Approximate values from a learned model for materials that may not exist.

[ML-HSE06, on the structure from r2SCAN+U] CrNbO4 (space group P2/c): ε∞ = 5.37
[ML-r2SCAN+rVV10] glassy Hf–Ge–Se (61 at.% Hf, 6 at.% Ge and 33 at.% Se) (remark: a learned potential made the glass): Young's modulus = 95 GPa
[ML-RPBE] Ta2ReAu9(10-17) slab (space group R-3m): E_ads of CO (RPBE) = -1.37 eV
[ML-r2SCAN] glassy SiZnZrOx (Si:Zn:Zr = 71:20:9) (remark: a learned potential made the glass): static dielectric constant = 5.81
[ML-r2SCAN] stack with a mixed oxide of silver (75%) and ytterbium (25%) between amorphous SiO2 and amorphous HfO2 (remark: a learned potential made the glass; this method failed a lab check; the HfO2 is largely crystalline): Vt shift = -0.869 V
[ML-r2SCAN+rVV10] 2L-Nb2Pd3Te5 (remark: this method failed a lab check): reversible work of separation per unit interface area = 0.369 J/m^2
[ML-r2SCAN+rVV10] Al3SbTe2 (space group P23): predicted band gap Eg = 1.49 eV
[ML-r2SCAN] NaAu3O4 (space group Pm-3n), neutral oxygen vacancy, O-rich chemical potentials: ΔEf = 1.46 eV
[ML-r2SCAN] KGeNbO5(001) slab (space group Pnma): surface energy γ = 0.68 J/m^2
[ML-r2SCAN+rVV10 with HSE06 band edges] Cu3Au(111) on top of fluorite-structured CaF2(110): n-type SBH = 4.62 eV
[ML-r2SCAN+rVV10] Li3InTe3 (space group Cmc21), temperature: 300: average lattice thermal conductivity κL at 300 K without isotope scattering (Boltzmann transport equation, r2SCAN) = 2.39 W/m-K
[ML-HSE06] PtSiSb (space group Pbca), nitrogen-on-antimony substitution (remark: further charges may be stable): acceptor ionization energy (0/-1) = 0.30 eV
[ML-r2SCAN] CaGa2 (space group Pmm2), neutral calcium vacancy, Ca-rich chemical potentials: ΔEf = 2.58 eV
[ML-PBEsol] La4NbN5 (space group I4): incompressibility = 137 GPa
[ML-r2SCAN] CaBiTi(PO4)3 (space group P-1): formation energy from the elements = -2.63 eV atom⁻¹
[ML-r2SCAN] amorphous Al39Ti37Sb24 oxide (remark: a learned potential made the glass): per-atom formation energy = -2.73 eV atom⁻¹